Surrogate-model predictions

formula	space group	case	theory	result
4H-SiC	P63mc	1NN complex of one Sc atom in place of a host C atom with C on the Si sublattice	ML-predicted HSE06	pair binding energy (C_Si(0) + Sc_C(-1) → C_Si–Sc_C(-1)) 1.94 eV
2H-WSe2	-	La on the W sublattice in the first coordination shell of the Mg_W substitutional defect	ML-HSE06	binding energy (positive if they attract) (Fermi level at the conduction band's bottom) -0.94 eV
θ-Al2O3	-	Ga on Al's site next to In on Al's site	ML-HSE06	binding energy with pair and constituents neutral 0.01 eV
crystalline InGaZnO4, with Ga and Zn ordered in rows	-	Ba at a Zn site paired with a K_i interstitial	ML-estimated HSE06	binding energy when E_F lies at mid-gap 0.16 eV
diamond (C)	-	complex of an indium atom occupying a carbon site and substitutional yttrium on the carbon sublattice	ML-HSE06	energy released by the reaction In_C(-1) + Y_C(0) → In_C–Y_C(-1) 2.69 eV
zinc-blende ZnTe	-	nearest-neighbour pair of a single Zn vacancy and Ca substituting for Zn	surrogate HSE06	equilibrium binding energy at mid-gap 0.2 eV
wurtzite GaN	P63mc	substitutional Cd on the Ga site adjacent to one Cr atom in an interstitial position	ML-estimated HSE06	binding energy of the neutral pair 3.24 eV
HfSiO4	I41/amd	complex of the Na-on-Si substitution and Zr on the Si sublattice at nearest-neighbour separation	estimated HSE06	fixed-charge binding energy (q = 0) 0.43 eV
zinc-blende GaAs	-	Si_Ga substitution next to an extra, interstitial Na atom	ML-HSE06	stabilization energy of the pair in Si_Ga(+1) + Na_i(+1) → Si_Ga–Na_i(+2) -0.37 eV
diamond cubic Si	Fd-3m	one Li atom in an interstitial position and the Na_i defect on neighbouring sites	ML-predicted HSE06	fixed-charge binding energy for Li_i(+1) + Na_i(+1) → Li_i–Na_i(+2) -0.33 eV
wurtzite AlN	P63mc	nearest-neighbour configuration of the Ta-on-Al substitution and one Cl atom in an interstitial position	ML-HSE06	binding energy (positive if they attract) (Fermi level at the conduction band's bottom) 0.95 eV
bixbyite In2O3	-	B-on-In substitution directly beside one Ti atom in place of a host In atom	ML-HSE06	binding energy for B_In(0) + Ti_In(+1) → B_In–Ti_In(+1) 0.15 eV
zinc-blende AlAs	-	Mn_i defect next to Zr on the Al sublattice	ML-HSE06	stabilization energy of the pair in Zr_Al(0) + Mn_i(0) → Zr_Al–Mn_i(0) 0.74 eV
rutile GeO2	-	complex of a calcium atom occupying a germanium site and interstitial nickel	ML-predicted HSE06	reaction energy gain for Ca_Ge(-1) + Ni_i(+2) → Ca_Ge–Ni_i(+1) 1.66 eV
cubic Y2O3	-	Cl on O's site next to Zn on Y's site	ML-predicted HSE06	binding energy (positive if they attract) (Cl_O(-1) + Zn_Y(-1) → Cl_O–Zn_Y(-2)) 1.95 eV
zinc-blende ZnSe	F-43m	single C atom replacing Se directly beside a single Cr interstitial	surrogate HSE06	energy lowering upon pairing, C_Se(0) + Cr_i(+2) → C_Se–Cr_i(+2) 1.21 eV